Machine-learned estimates follow: all values approximate what the named method would give, and none is a calculation or measurement. Some random noise has been added.

We consider P on O's site next to interstitial Cu in alpha-SnO (P4/nmm), for which the ML-estimated HSE06 binding energy (positive if they attract) (between neutral defects) is 1.18 eV.
Property: relaxed interfacial work of separation; system: the Pt (111)/SrMoO4 (001) stack with silicon at an areal density of 3.4 nm^-2 between the layers (remark: this method failed a lab check: a work of adhesion's change between two substrates); ML-estimated r2SCAN+rVV10 value: 0.99 J m⁻².
Our ML-estimated HSE06 estimate of the neutral-interstitial binding energy for the oxygen interstitial trapped by a cluster of four B substituted next to a vacancy in diamond cubic Si (Fd-3m) is 2.08 eV.
In the case of the Sb (0001)-on-B-ended ZrB2 (0001) interface carrying a sheet density of 6.7e14 nitrogen atoms per cm² (remark: this method has passed no lab check, and failed one on pairs that react), the work of separation from ML-estimated r2SCAN+rVV10 is 0.4 J m⁻².
Estimated binding energy (positive if they attract) (between neutral defects) for hydrogen at the carbon position adjacent to manganese in an interstitial position in 3C-SiC (ML-estimated HSE06): 4.3 eV.
Modelling a cluster of three As substituted next to a vacancy in diamond-cubic germanium (Fd-3m, #227) with silver at an interstitial site attached (remark: all defects neutral) with ML-estimated HSE06, one finds that the stepwise interstitial binding energy is 3.5 eV.
Within ML-estimated r²SCAN, the relaxed separation work for the Cu (111)/tetragonal zirconia-type ZrO2 (101) stack with oxygen impurities at 1.3e15 cm⁻² between the layers (remark: not checked against measurements) comes to 0.0 J m⁻².
The short answer is that the ML-estimated HSE06 association energy (positive if bound) for neutral pair from neutral constituents for a Cu_Si-Cu_i pair in diamond cubic silicon (Fd-3m) is about 1.6 eV.
The ML-estimated r²SCAN data give the interfacial segregation energy for the Bi/Ge (100) interface with one aluminum atom in place of a host Ge atom (remark: an idealized interface) as -0.5 eV.
The ML-estimated r²SCAN segregation energy per atom (most stable interface position minus a position inside the semiconductor) for aluminum at an interstitial site located at the Si (100)/W (bcc) boundary (remark: an idealized interface) is -2.2 eV.
The best-site segregation energy obtained with ML-estimated r²SCAN for palladium at an interstitial site at the RuO2/SiGe (100) interface (remark: an idealized interface) is -1.8 eV.
At the ML-estimated r2SCAN+rVV10 level, the work of separation for Al (001) deposited over 14.1 atoms/nm² of fluorine on LiF (001) (remark: this method failed a lab check: a work of adhesion's change between two substrates) is about 0.51 J m⁻².
The dopant segregation energy (best interface site relative to the semiconductor interior, negative if the interface is preferred) for tin on a host lattice site at the buried interface of PdGa (relaxed from COD 8103055)-covered Si (111) (remark: an idealized interface), according to ML-estimated r²SCAN, is -1.0 eV.
Within ML-estimated HSE06, the binding energy Eb (neutral defects, isolated defects minus complex) for a Hf interstitial defect adjacent to a Na atom occupying a Zn lattice site in B4 ZnO comes to about 4.4 eV.
